crystal & symmetry & system & method & remark & result \\
\hline
Mg4Ta2O9 & P-3c1 & interstitial Na & an ML model of the study of a defect (r2SCAN, against HSE06's band edges, with one trapped carrier's self-interaction removed) & further charges may be stable & defect's formation energy in mid-gap, under the growth that favours it 0.58 eV \\
AgMgGaS3 & Cm & Cu on Mg's site, in the growth that favours it most & ML-r2SCAN+rVV10 with HSE06 band edges & further charges may be stable & formation energy with Fermi level in mid gap -0.06 eV \\
YWO4Br & P-1 & W on Br's site, in the growth that favours it most & ML-r2SCAN with HSE06 band edges & further charges may be stable & formation energy with Fermi level in mid gap 4.32 eV \\
barium digermanate & Cmce, #64 & Se incorporated on the O sublattice, in the growth limit that most favours this defect & ML-r2SCAN with HSE06 band edges & further charges may be stable & formation energy with Fermi level in mid gap 2.32 eV \\
SrLa$_{2}$Nb$_{2}$WO$_{12}$ & I4$_{1}$/a, #88 & H at an interstitial site, in the growth limit that most favours this defect & ML-r2SCAN with HSE06 band edges & further charges may be stable & formation energy with Fermi level in mid gap 0.63 eV \\
scandium tantalate & P2$_{1}$/c, #14 & Sc-on-Ta antisite, in the growth limit that most favours this defect & ML-r2SCAN with HSE06 band edges & further charges may be stable & formation energy with Fermi level in mid gap 0.42 eV \\
CsTeSe3 & P21/c & As on Se's site, in the growth that favours it most & ML-r2SCAN+rVV10 with HSE06 band edges & further charges may be stable & formation energy with Fermi level in mid gap 0.44 eV \\
Ca$_{2}$MgTeO$_{6}$ & C2/m, #12 & H at an interstitial site, in the growth limit that most favours this defect & ML-r2SCAN with HSE06 band edges & further charges may be stable & formation energy with Fermi level in mid gap 0.86 eV \\
Ti$_{7}$Sn$_{3}$O$_{20}$ & Cmmm, #65 & Nb incorporated on the Ti sublattice & an ML model of the study of a defect (r2SCAN, against HSE06's band edges, with one trapped carrier's self-interaction removed) & further charges may be stable & defect's formation energy in mid-gap, under the growth that favours it -0.40 eV \\
Cu$_{2}$CdGeSe$_{2}$S$_{2}$ & Fmm2, #42 & S-on-Se antisite, in the growth limit that most favours this defect & ML-r2SCAN with HSE06 band edges & further charges may be stable & formation energy with Fermi level in mid gap -0.02 eV \\
Gd3AlSeS5 & P31 & Zn on Al's site & an ML model of the study of a defect (r2SCAN, against HSE06's band edges, with one trapped carrier's self-interaction removed) & further charges may be stable & defect's formation energy in mid-gap, under the growth that favours it 0.35 eV \\
GaGeAs & C2, #5 & Ga monovacancy, in the growth limit that most favours this defect & ML-r2SCAN with HSE06 band edges & further charges may be stable & formation energy with Fermi level in mid gap 1.98 eV \\